Learned estimates of DFT results for possibly hypothetical materials:

Ba2NiGe [R3m, no. 160]
functional: ML-r2SCAN+rVV10
reflectance at 650 nm: 49.1 %

Ca5Ag2F12 [C2/m, no. 12]
functional: ML-DFT-r2SCAN
predicted minimum vertical gap between the valence and conduction bands: 3.17 eV

HfMn6Pt [Amm2, no. 38]
functional: ML-DFT-r2SCAN
magnetization: 0.120 T

ZrFe4N2 [P42/mnm]
functional: ML-DFT-r2SCAN
Im ε_inter at ħω = 0.75 eV: 41.6

La8Zn2Ge [C2/m]
functional: ML-DFT-r2SCAN
reflectance at 650 nm: 65.8 %

B2 HoMg (111) with a delafossite PtCoO2 (0001) overlayer
functional: ML-r2SCAN+rVV10
minimum interfacial distance: 2.38 Å

VB3Rh4 [I4/mmm, no. 139]
functional: ML-DFT-r2SCAN
theoretical density: 9.4 g/cm³

HfZr2InO [P4/mmm]
functional: ML-DFT-r2SCAN
ωp,max: 3.79 eV

AgVAs2Se6 [P1, no. 1]
functional: ML-r2SCAN+rVV10 and HSE06
max. shear d coefficient: 17.9 pC/N

Li5NdNi2O8 [Fmmm, no. 69]
functional: ML-r2SCAN+U
theoretical density: 4.84 g/cm³

Mg2InGa5 [Pbam, no. 55]
functional: ML-DFT-r2SCAN
wavelength of the dip in R(λ): 561 nm

RbHg6 [Pnma, no. 62]
functional: ML-DFT-r2SCAN
theoretical density: 10.0 g/cm³